| formula | space group | system | functional | result |
|---|---|---|---|---|
| Hf₂GaN (hafnium gallium nitride) | R3̄m | (0001) surface plane | ML-RPBE | adsorption energy of N by RPBE -2.6 eV |
| ZrAl₂C (zirconium aluminum carbide) | Cmmm | (100) surface plane | ML-RPBE | adsorption energy of C by RPBE 2.0 eV |
| Ti₂RuSi₂ (titanium ruthenium silicide) | P4/mbm | (100) surface plane | an ML model of the study of adsorption in HSE06+D4 (starting from r2SCAN's structures) | adsorption energy of OH by HSE06+D4 -2.2 eV |
| As2 O1 Pt8(001) slab | C2/m | - | ML-DFT-r2SCAN | adsorption energy of O by r2SCAN 1.6 eV |
| Ba₇ZrTa₁₆O₄₈ (barium zirconium tantalum oxide) | P1 | (11̄0) surface plane | ML-RPBE | adsorption energy of OH by RPBE -1.0 eV |
| S5 Si1 Zn5(101̄) slab | Cm | - | ML-RPBE | adsorption energy of H by RPBE 0.4 eV |
| Zr3WC4 | R-3m | (01-18) surface | an ML model of the study of adsorption in HSE06 (starting from r2SCAN's structures) | adsorption energy of CO by HSE06 -1.2 eV |
| Bi26 La1 Mn1 S3 Te18(0001) slab | R3 | - | ML-RPBE | adsorption energy of N by RPBE 1.6 eV |
| Ni₁₅Zn₄Sb (nickel zinc antimonide) | P4/mmm | (113) surface plane | an ML model of the study of adsorption in HSE06 (starting from r2SCAN's structures) | adsorption energy of H by HSE06 -0.9 eV |
| Sr₅Zn₂Rh₃O₁₁ (strontium zinc rhodium oxide) | R3m | (112̄0) surface plane | ML-DFT-r2SCAN | adsorption energy of H by r2SCAN -1.1 eV |
| La₂GaGe (lanthanum gallium germanide) | P2₁/m | (102̄) surface plane | ML-RPBE | adsorption energy of C by RPBE 2.3 eV |
| Nd₂Ni₂Pt intermetallic | I4₁/amd | (001) surface plane | an ML model of the study of adsorption in HSE06+D4 (starting from r2SCAN's structures) | adsorption energy of H by HSE06+D4 -0.7 eV |
| ZrNi4Sn | F-43m | (100) surface | an ML model of the study of adsorption in HSE06 (starting from r2SCAN's structures) | adsorption energy of H by HSE06 -0.8 eV |
| Ni3 S1(100) slab | Pm3̄m | - | ML-DFT-r2SCAN | adsorption energy of H2O by r2SCAN -0.5 eV |
| Pd₅Al₂ intermetallic | P4/mmm | (112) surface plane | ML-RPBE | adsorption energy of H by RPBE -0.4 eV |
| In₆AuGa₃ intermetallic | P2₁/m | (010) surface plane | an ML model of the study of adsorption in HSE06+D4 (starting from r2SCAN+rVV10's structures) | adsorption energy of H by HSE06+D4 0.3 eV |
| PdPtInAl intermetallic | P2₁ | (102̄) surface plane | an ML model of the study of adsorption in HSE06 (starting from r2SCAN's structures) | adsorption energy of CO by HSE06 -1.1 eV |
| Hf₂Se (hafnium selenide) | C2/m | (001) surface plane | an ML model of the study of adsorption in HSE06 (starting from r2SCAN's structures) | adsorption energy of H by HSE06 -0.9 eV |
| V₄CuGa₃ intermetallic | P4̄m2 | (201) surface plane | ML-RPBE | adsorption energy of CO by RPBE -1.9 eV |
| MoOsCa₂ intermetallic | P2/m | (001) surface plane | ML-RPBE | adsorption energy of O by RPBE -2.0 eV |
| NiZn intermetallic | R3̄m | (0001) surface plane | an ML model of the study of adsorption in HSE06 (starting from r2SCAN+rVV10's structures) | adsorption energy of S by HSE06 -1.5 eV |
| In7Co2 | P-3m1 | (10-13) surface | an ML model of the study of adsorption in HSE06 (starting from r2SCAN+rVV10's structures) | adsorption energy of CO by HSE06 -1.5 eV |
| MnGaSb₁₄ (manganese gallium antimonide) | P2/m | (102) surface plane | an ML model of the study of adsorption in HSE06+D4 (starting from r2SCAN's structures) | adsorption energy of H by HSE06+D4 0.1 eV |
| ScNiRh2 | Cmcm | (010) surface | ML-DFT-r2SCAN | adsorption energy of O by r2SCAN -0.8 eV |
| NiSn₆Al intermetallic | Fm3̄m | (100) surface plane | an ML model of the study of adsorption in HSE06 (starting from r2SCAN's structures) | adsorption energy of CO by HSE06 -0.6 eV |
| Zn3NiS4 | I-42m | (102) surface | ML-DFT-r2SCAN | adsorption energy of S by r2SCAN 0.6 eV |
| Pt3Rb4Se2 | P31m | (0001) surface | ML-DFT-r2SCAN | adsorption energy of CO by r2SCAN -1.1 eV |
| SrCa3GeSi | R-3m | (01-12) surface | an ML model of the study of adsorption in HSE06 (starting from r2SCAN's structures) | adsorption energy of S by HSE06 -2.4 eV |
| Ti₆N₅ (titanium nitride) | P6₃/mmc | (101̄0) surface plane | ML-RPBE | adsorption energy of O by RPBE -2.8 eV |
| IrSb | Pnma | (011) surface | an ML model of the study of adsorption in HSE06+D4 (starting from r2SCAN's structures) | adsorption energy of CO by HSE06+D4 -1.7 eV |
| InBi₁₅Mg₈Te₃₂ (indium bismuth magnesium telluride) | Cm | (001) surface plane | ML-DFT-r2SCAN | adsorption energy of F by r2SCAN 0.2 eV |
| Lu₂Co₃Ga intermetallic | I4/m | (110) surface plane | ML-RPBE | adsorption energy of O by RPBE -1.8 eV |